Neural-network predictions for known or invented materials (not first-principles results).

Compound; Space group; Functional; Result
double perovskite La2MnO6Ti; -; ML-HSE06 hybrid DFT; optical dielectric constant 4.81
triclinic B4O9Tm2; P-1, #2; ML-r2SCAN and HSE06; optical dielectric constant 3.21
tetragonal AlInMgPo4; I-4, #82; ML-HSE06 hybrid DFT; optical dielectric constant 8.8
CuMnMo4O10; P42/nbc; ML-r2SCAN+U and HSE06; optical dielectric constant 7.07
Zn4Te3S; Pmm2; ML-HSE06 hybrid DFT; optical dielectric constant 6.91
triclinic Ba2C3O12Zn4; P-1, #2; ML-r2SCAN meta-GGA; high-frequency dielectric constant ε∞ (r2SCAN) 3.02
Ba5Co5O14; P-3m1; ML-HSE06, on the structure from r2SCAN+U; optical dielectric constant 5.22
rhombohedral GeTe2Zn; R3, #146; ML-HSE06 hybrid DFT; optical dielectric constant 11.1
cubic copper titanate (CuTiO3); Fd-3m, #227; ML-HSE06 hybrid DFT; optical dielectric constant 5.60
orthorhombic CrGe12N26Sc6Si2; Aea2, #41; ML-r2SCAN meta-GGA; optical dielectric constant 6.14
monoclinic GeRb3Se3; Pm, #6; ML-r2SCAN meta-GGA; high-frequency dielectric constant ε∞ (r2SCAN) 3.96
cubic magnesium bromide (MgBr2); Fd-3m, #227; ML-PBE0; optical dielectric constant 3.12
orthorhombic BaCrInKO5; P212121, #19; ML-HSE06 hybrid DFT; optical dielectric constant 3.55
orthorhombic As2S3Si3; Imm2, #44; ML-r2SCAN meta-GGA; high-frequency dielectric constant ε∞ (r2SCAN) 6.88
Cd4Al6O13; R-3; ML-r2SCAN meta-GGA; high-frequency dielectric constant ε∞ (r2SCAN) 3.23
orthorhombic LiO5SbSc2; Pnma, #62; ML-r2SCAN meta-GGA; optical dielectric constant 4.64